Calculated results with some random noise added

{"formula": "Hf0.5Zr0.5O2 in hafnia's polar orthorhombic form, with Hf and Zr in alternate (001) planes", "case": "Mg on the Hf sublattice directly beside the Ga-on-Hf substitution", "xc": "approximate HSE06", "remark": "the host may rearrange around Ga_Hf–Mg_Hf(+1); the host may rearrange around Mg_Hf(+1); a lower state of Mg_Hf(+1) may be missing", "fixed-charge binding energy (q = +1) [eV]": 1.28}
{"formula": "α-Al2O3", "case": "complex of calcium substituting for aluminum and a calcium atom occupying an aluminum site", "xc": "approximate HSE06", "binding energy (positive if they attract) (Ca_Al(-1) + Ca_Al(-1) → Ca_Al–Ca_Al(-2)) [eV]": 0.04}